Surrogate-model predictions

CaF2 (Fm-3m), indium migration by the interstitial mechanism, fluorite-type, charge +3 by surrogate HSE06 => migration barrier 2.03 eV
anatase (TiO₂), complex of a Mg-on-Ti substitution and a vanadium interstitial by surrogate HSE06 => E_bind (positive if bound) for Mg(Ti)²⁻ + vanadiumᵢ²⁺ -> (Mg(Ti)-vanadiumᵢ)⁰ 0.73 eV
rutile GeO2, extra, interstitial K atom beside Na at a Ge site by surrogate HSE06 => binding energy for Na_Ge(-3) + K_i(+1) → Na_Ge–K_i(-2) 1.65 eV
rutile SnO2 (P42/mnm), Ca-on-Sn substitution next to Si substituting for Sn by surrogate HSE06 => binding energy when E_F lies at the conduction band's bottom 0.41 eV
BN (F-43m), -4 state of substitutional Ca on the B sublattice diffusing with a B vacancy, zinc-blende by ML-HSE06 => migration barrier 3.57 eV
zinc-blende SiGe, H_i-Ni_i pair, an ordered alloy by surrogate HSE06 (remark: shallow levels aren't counted) => transition level above valence band (+1/0) 0.43 eV
4H-silicon carbide, carbon-site rhenium paired with silicon-site vanadium by ML-predicted HSE06 => binding energy E_b (energy cost of separating the pair) for Re_{C}^•• + vanadium_{Si}^× -> (Re_{C}–vanadium_{Si})^•• 1.89 eV
wurtzite ZnO, Cu_Zn-Sc_Zn complex by surrogate HSE06 => binding energy for E_F pinned at mid-gap 0.1 eV
β-Ga$_2$O$_3$, substitutional Zn on the Ga site complexed with the vanadium interstitial by estimated HSE => complex binding energy (neutral pair from neutral constituents, positive = bound) 3.72 eV
2H-MoS2 (P63/mmc), complex of silicon at a molybdenum site and a vacancy on the molybdenum site by surrogate HSE06 => binding energy (positive if they attract) (Si_Mo(0) + v_Mo(0) → Si_Mo–v_Mo(0)) 1.18 eV
silicon, Na_i defect next to an extra N atom between lattice sites by ML-HSE06 => binding energy (positive if they attract) (N_i(+1) + Na_i(+1) → N_i–Na_i(+2)) 0.16 eV
HfZrO4 (Pc), Al on Hf's site next to a vacancy of Zr, an ordered alloy by estimated HSE06 (remark: shallow levels aren't counted) => -3/-5 charge-state transition energy above the VBM 2.22 eV
β-Si3N4, Ba on Si's site next to Ti on Si's site by surrogate HSE06 (remark: shallow levels aren't counted) => E(-2/-3) − E_VBM 4.78 eV
monoclinic HfO2 (P21/c), W substituting for Hf beside a Ni_Hf substitution by estimated HSE06 => charge-conserving binding energy for Ni_Hf(-1) + W_Hf(+2) → Ni_Hf–W_Hf(+1) 0.69 eV
zinc-blende InP (F-43m), complex of Si at an In site and a N atom at an interstitial site by ML-estimated HSE06 => Fermi-level-dependent binding energy at the conduction band's bottom 1.05 eV
diamond-cubic Ge, N on Ge's site next to interstitial Ni by ML-HSE06 (remark: shallow levels aren't counted) => transition level below conduction band (+1/-1) 0.6 eV